Surrogate-model predictions

At the estimated r2SCAN level, Mo_int^+1 in GaSb (zinc-blende) shows an activation energy for migration of 0.95 eV.

According to ML-estimated HSE06, the -4 state of Ba on the Si site paired with a Si vacancy in Si (diamond-cubic) has a long-range migration barrier of 2.83 eV.

According to ML-HSE06, Li on Al's site next to Si on Al's site in theta-Al2O3 [C2/m] has a binding energy, neutral complex from neutral partners of 5.81 eV.

At the ML-estimated HSE06 level, the nearest-neighbour pair of an extra C atom between lattice sites and one Ta atom in place of a host Ge atom in rutile GeO2 shows a binding energy for Ta_Ge(+1) + C_i(+4) → Ta_Ge–C_i(+5) of -1.35 eV.

According to ML-HSE06, I on N's site next to a vacancy of N in β-Si3N4 (remark: shallow levels aren't counted) has a position of the +3/+1 level above the VBM of 1.39 eV.

According to ML-HSE06, the Ti_La-Zr_La pair in hexagonal La2O3 [P-3m1] has a charge-neutral pair binding energy of 0.67 eV.

According to surrogate HSE06, a single Y atom replacing Al immediately neighbouring substitutional Zr on the Al site in rhombohedral perovskite LaAlO3 has a fixed-charge binding energy for Y_Al(+1) + Zr_Al(+1) → Y_Al–Zr_Al(+2) of -0.05 eV.

According to ML-estimated r2SCAN, Co-site C with an adjacent Co vacancy in CoSi2 (fluorite-type) has a diffusion barrier of 3.13 eV.

According to ML-HSE06, the P_O-Sc_Hf pair in monoclinic HfO2 has a fixed-charge binding energy for P_O(+5) + Sc_Hf(-1) → P_O–Sc_Hf(+4) of 1.81 eV.

At the ML-HSE06 level, a sodium atom occupying a silicon site beside carbon on the oxygen site in α-quartz SiO2 (remark: shallow levels aren't counted) shows a E_C − ε(-2/-3) of 1.65 eV.

At the ML-HSE06 level, Cd on Ga's site next to Cl on N's site in wurtzite GaN shows a fixed-charge binding energy (q = +1) of 1.36 eV.

At the ML-predicted r2SCAN level, vacancy-mediated As_Ta (V_Ta partner) in TaN (WC-type) shows a migration enthalpy of 3.36 eV.

At the surrogate HSE06 level, Ti in place of one Hf atom beside a Ga atom occupying a Zr site in HfZrO4 [Pc] (an ordered alloy) shows a binding energy of the -3 complex of -0.14 eV.

At the estimated HSE06 level, the Cr interstitial next to W substituting for In in InGaZnO4 [P2/m] (an ordered alloy) (remark: shallow levels aren't counted) shows a +3/+2 level relative to the VBM of 2.18 eV.

According to ML-estimated HSE06, the Br_N-C_N pair in wurtzite AlN has an association energy for Br_N(0) + C_N(-1) → Br_N–C_N(-1) of 0.33 eV.

At the ML-estimated HSE06 level, a Cr_i interstitial beside interstitial Cr in zinc-blende GaAs [F-43m] shows a binding energy for E_F pinned at the conduction band's bottom of 0.84 eV.

At the estimated HSE06 level, Ta(i) [0] in hafnon, HfSiO4 shows a migration barrier of 0.7 eV.

At the ML-predicted HSE06 level, a defect pair of carbon-site indium and silicon-site vanadium in 4H-SiC [P63mc, hexagonal] (remark: shallow levels aren't counted) shows a (0/1-) thermodynamic transition level above the valence band edge of 2.14 eV.

According to ML-estimated HSE06, the 1NN complex of the Te-on-As substitution with an interstitial H atom in CuAu-I ordered InGaAs2 (an ordered alloy) has an association energy for Te_As(+1) + H_i(+1) + 2 e⁻ → Te_As–H_i(0) of -0.19 eV.

At the ML-HSE06 level, Sc occupying one W site in the first coordination shell of substitutional Ti on the W site in bulk 2H-WSe2 (remark: shallow levels aren't counted) shows a -2/-3 ionization level above the VBM of 1.15 eV.

According to surrogate HSE06, the Au_Si-V_Si complex in SiGe, ordered as zinc blende (the real alloy is random) (remark: shallow levels aren't counted) has a ε(-2/-3) measured down from the conduction band edge of 0.02 eV.

At the ML-predicted HSE06 level, the In-on-C substitution adjacent to substitutional N on the C site in diamond (C) shows a stabilization energy of the pair in In_C(0) + N_C(+1) → In_C–N_C(+1) of 2.4 eV.

At the ML-HSE06 level, C substituting for O beside Ba replacing a Zr atom in monoclinic ZrO2 shows a charge-neutral pair binding energy of 4.71 eV.

According to ML-predicted HSE06, the interstitial Au atom in the +1 charge state in rhombohedral LiTaO3 has an activation energy for migration of 1.23 eV.